# Approximate values from a learned model for real and hypothetical materials

ML-DFT-r2SCAN run on Sr₃Au₂P (P4/mmm, tetragonal) finished: plasma frequency = 3.69 eV
ML-r2SCAN+rVV10 run on Ag₂CdTiTe₄(102) (I4̄2m, tetragonal) finished: surface energy = 0.39 J/m2
ML-r2SCAN with hybrid band edges run on interface between Ta₀.₉Tb₀.₁O₂.₄ and 4H-SiC (remark: a learned potential made the glass; this method failed a lab check; 4f levels left out) finished: electron barrier = 0.35 eV
ML-DFT-r2SCAN run on SnPo₄GeO₁₂(100) (P2₁/c, monoclinic) finished: surface energy = 0.74 J/m2
ML-r2SCAN+U run on SrCo₃Si₄O₁₂ (R3, rhombohedral) finished: shear modulus = 56 GPa
ML-r2SCAN+rVV10 run on Sb (R3̄m, rhombohedral), dilute-limit Cu incorporation finished: heat of solution from its element = 1.14 eV
ML-DFT-r2SCAN run on Zr7Ni2SnPN12 (Cmc21), (110) surface finished: work function = 3.79 eV
ML-r2SCAN+rVV10 run on NaLiS₃ (P1̄, triclinic), paired Na-on-Li and Li-on-Na antisites, charge: 0 finished: energy to exchange two nearby atoms = 0.17 eV
ML-r2SCAN+rVV10 run on a-Ta₂O₅–La₂O₃ (74 mol% Ta₂O₅, 26 mol% La₂O₃) (remark: a learned potential made the glass) finished: density = 7.42 g/cm³
ML-DFT-r2SCAN run on BaTi(AsO₄)₂(101) (C2/m, monoclinic) finished: ionization energy = 7.39 eV
ML-r2SCAN+rVV10 run on amorphous As43In9Se48 (remark: a learned potential made the glass) finished: density = 4.76 g/cm³
ML-DFT-r2SCAN run on Pt2W2B4C3 (R-3m), (0001) surface finished: work function = 5.03 eV
ML-r2SCAN+rVV10 run on Ta₂NbSe₂S₄(010) (Cmcm, orthorhombic) finished: surface energy = 0.16 J/m2
ML-DFT-r2SCAN run on ScGeF₇ (P2₁, monoclinic) finished: electronic permittivity = 2.32
ML-DFT-r2SCAN run on BaZn₃B₁₁NO₁₉ (P1̄, triclinic) finished: hole mass = 8.7 m_e
ML-r2SCAN+rVV10 run on In27P26N (Pmna) finished: hole mass = 0.67 m_e